* monolayer PtS2 on ZrC(100): ML-r2SCAN+rVV10 with HSE06 band edges (remark: this method failed a lab check) electron barrier height 0.60 eV
* Ir(100)/ML WSSe (S side down): ML-r2SCAN+rVV10 with HSE06 band edges (remark: this method failed a lab check) electron barrier height 0.80 eV
* Ti(0001)/ML MoS2: ML-r2SCAN+rVV10 with HSE06 band edges (remark: this method failed a lab check) electron barrier height 0.88 eV
* Zr(10-10)/ML BiOBr: ML-r2SCAN+rVV10 with HSE06 band edges (remark: this method failed a lab check) electron barrier height -0.68 eV
* monolayer GeS on Nb2CS2: ML-r2SCAN+rVV10 with HSE06 band edges (remark: this method failed a lab check) electron barrier height 2.15 eV
* monolayer SnSe2 on TaN(100): ML-r2SCAN+rVV10 with HSE06 band edges (remark: this method failed a lab check) electron barrier height 0.06 eV
* VN(100)/ML SnS: ML-r2SCAN+rVV10 with HSE06 band edges (remark: this method failed a lab check) electron barrier height 0.60 eV
* Td-WTe2/ML ZrS3: ML-r2SCAN+rVV10 with HSE06 band edges (remark: this method failed a lab check) electron barrier height 0.20 eV
* NbSe2/ML Bi2Te3: ML-r2SCAN+rVV10 with HSE06 band edges (remark: this method failed a lab check) electron barrier height 0.37 eV
* monolayer GaTe on Zr(0001): ML-r2SCAN+rVV10 with HSE06 band edges (remark: this method failed a lab check) electron barrier height 0.78 eV
* Ti(10-11)/ML MoS2: ML-r2SCAN+rVV10 with HSE06 band edges (remark: this method failed a lab check) electron barrier height 1.01 eV
* monolayer SnSe2 on Tl(10-10): ML-r2SCAN+rVV10 with HSE06 band edges (remark: this method failed a lab check) electron barrier height 0.05 eV
* monolayer SnO on Cu3Au(111): ML-r2SCAN+rVV10 with HSE06 band edges (remark: this method failed a lab check) electron barrier height 1.48 eV
* Pt3Sn(111)/ML BiOCl: ML-r2SCAN+rVV10 with HSE06 band edges (remark: this method failed a lab check) electron barrier height 0.28 eV
* ZrSiTe/ML PbI2: ML-r2SCAN+rVV10 with HSE06 band edges (remark: this method failed a lab check) electron barrier height 0.71 eV
* monolayer ZrSe3 on Cu3Au(111): ML-r2SCAN+rVV10 with HSE06 band edges (remark: this method failed a lab check) electron barrier height 0.27 eV
* NiTe2/ML WSi2N4: ML-r2SCAN+rVV10 with HSE06 band edges (remark: this method failed a lab check) electron barrier height 1.59 eV
* Ti2CCl2/ML InSe: ML-r2SCAN+rVV10 with HSE06 band edges (remark: this method failed a lab check) electron barrier height 0.70 eV
* IrTe2/ML GaTe: ML-r2SCAN+rVV10 with HSE06 band edges (remark: this method failed a lab check) electron barrier height 1.06 eV
* monolayer PtTe2 on HfN(100): ML-r2SCAN+rVV10 with HSE06 band edges (remark: this method failed a lab check) electron barrier height 0.69 eV
* Zr(0001)/ML PtS2: ML-r2SCAN+rVV10 with HSE06 band edges (remark: this method failed a lab check) electron barrier height 1.83 eV
* monolayer PdSe2 on Sb(0001): ML-r2SCAN+rVV10 with HSE06 band edges (remark: this method failed a lab check) electron barrier height 0.77 eV
* Al(100)/ML ZrS3: ML-r2SCAN+rVV10 with HSE06 band edges (remark: this method failed a lab check) electron barrier height 0.11 eV
* VTe2/ML GaS: ML-r2SCAN+rVV10 with HSE06 band edges (remark: this method failed a lab check) electron barrier height 1.23 eV
* Ag(100)/ML WSSe (S side down): ML-r2SCAN+rVV10 with HSE06 band edges (remark: this method failed a lab check) electron barrier height 0.39 eV
* HfN(100)/ML PtS2: ML-r2SCAN+rVV10 with HSE06 band edges (remark: this method failed a lab check) electron barrier height 1.04 eV
* TaN(110)/ML BiOCl: ML-r2SCAN+rVV10 with HSE06 band edges (remark: this method failed a lab check) electron barrier height -0.07 eV
* HfTe2/ML SnSe: ML-r2SCAN+rVV10 with HSE06 band edges (remark: this method failed a lab check) electron barrier height 1.44 eV
* Al(111)/ML MoSSe (Se side down): ML-r2SCAN+rVV10 with HSE06 band edges (remark: this method failed a lab check) electron barrier height 0.68 eV
* Pd(100)/ML ZrS2: ML-r2SCAN+rVV10 with HSE06 band edges (remark: this method failed a lab check) electron barrier height 0.63 eV
* monolayer HfS2 on NiAl(110): ML-r2SCAN+rVV10 with HSE06 band edges (remark: this method failed a lab check) electron barrier height 0.31 eV
* Co(10-10)/ML WSi2N4: ML-r2SCAN+rVV10 with HSE06 band edges (remark: this method failed a lab check) electron barrier height 0.54 eV